Learned estimates of DFT results

| compound | space group | functional | electron effective mass m* [m_e] |
|---|---|---|---|
| Cd2IrO6Zn | R3, #146 | ML-r²SCAN+U | 2.19 |
| MnH7C9O4F | Amm2 | ML-r²SCAN+rVV10 | 3.7 |
| HoIO3Se | Pnma, #62 | ML-DFT (r2SCAN) | 3.0 |
| Ag2O4S | Fd-3m, #227 | ML-DFT (r2SCAN) | 0.42 |
| LaRb2S4Sc | P2/m, #10 | ML-r²SCAN+rVV10 | 0.76 |
| CaO7P2Pd | Imma, #74 | ML-DFT (r2SCAN) | 3.6 |
| InGaCu2Si2Te8 | P63mc | ML-r²SCAN+rVV10 | 0.36 |
| Al4BaO8Pb | Imm2, #44 | ML-DFT (r2SCAN) | 1.23 |